# ML estimates for real and hypothetical materials (not first-principles results)

MgB$_{4}$(001) (Pnma) deposited on InGaO$_{3}$(0001) (P6$_{3}$/mmc)
functional: ML-r2SCAN+rVV10 with HSE06 band edges
conduction offset (film less substrate): 1.29 eV

I-42d SiO2(101) on R-3m RbLuSe2(10-14)
functional: ML-r2SCAN+rVV10 with HSE06 band edges
conduction offset (film less substrate): 1.00 eV

La$_{2}$O$_{2}$S(0001) (P-3m1) deposited on InGaZnO$_{4}$(11-20) (R3m)
functional: ML-r2SCAN+rVV10 with HSE06 band edges
conduction offset (film less substrate): 1.75 eV

Fm-3m Mg2Si(111) on Cmcm Ta3N5(001)
functional: ML-r2SCAN+rVV10 with HSE06 band edges
conduction offset (film less substrate): 0.05 eV

Fm-3m MgSe(100) on Cmc21 Ag2GeS3(100)
functional: ML-r2SCAN+rVV10 with HSE06 band edges
conduction offset (film less substrate): 1.29 eV

CrGeTe$_{3}$(0001) (R-3) deposited on ZnTe(110) (F-43m)
functional: ML-r2SCAN+rVV10 with HSE06 band edges
conduction offset (film less substrate): -1.12 eV

GaPO$_{4}$(10-12) (P3$_{1}$21) deposited on TiO$_{2}$(110) (P4$_{2}$/mnm), coincidence cell 2
functional: ML-r2SCAN+rVV10 with HSE06 band edges
conduction offset (film less substrate): 1.96 eV

BiF$_{3}$(010) (Pnma) deposited on Ca$_{4}$Sb$_{2}$O(001) (I4/mmm)
functional: ML-r2SCAN+rVV10 with HSE06 band edges
conduction offset (film less substrate): -0.43 eV

PbTiO$_{3}$(100) (P4mm) deposited on Hg$_{2}$GeSe$_{4}$(001) (I-4)
functional: ML-r2SCAN+rVV10 with HSE06 band edges
conduction offset (film less substrate): 1.50 eV

Ag$_{2}$BaS$_{2}$(0001) (P-3m1) deposited on CdZnTe$_{2}$(001) (P-4m2) [zincblende (100)]
functional: ML-r2SCAN+rVV10 with HSE06 band edges
conduction offset (film less substrate): -0.21 eV

GdAlO$_{3}$(100) (Pnma) deposited on CaSnO$_{3}$(010) (Pnma)
functional: ML-r2SCAN+rVV10 with HSE06 band edges
remark: 4f levels left out
conduction offset (film less substrate): 2.76 eV

F-43m GaP(110) on P-3m1 Hf2N2S(01-11)
functional: ML-r2SCAN+rVV10 with HSE06 band edges
conduction offset (film less substrate): 0.73 eV

FeSe$_{2}$(010) (Pnnm) deposited on NiPS$_{3}$(001) (C2/m)
functional: ML-r2SCAN+rVV10 with HSE06 band edges
conduction offset (film less substrate): 0.10 eV

DyCl$_{3}$(021) (Cmcm) deposited on BiGaO$_{3}$(100) (Pcca)
functional: ML-r2SCAN+rVV10 with HSE06 band edges
remark: 4f levels left out
conduction offset (film less substrate): 1.35 eV

Si(100) (Fd-3m) deposited on AlGaAs$_{2}$(100) (P-4m2) [zincblende (110)]
functional: ML-r2SCAN+rVV10 with HSE06 band edges
conduction offset (film less substrate): -0.32 eV

P42/mnm ZnF2(100) on Pna21 ZnGeN2(100)
functional: ML-r2SCAN+rVV10 with HSE06 band edges
conduction offset (film less substrate): 0.26 eV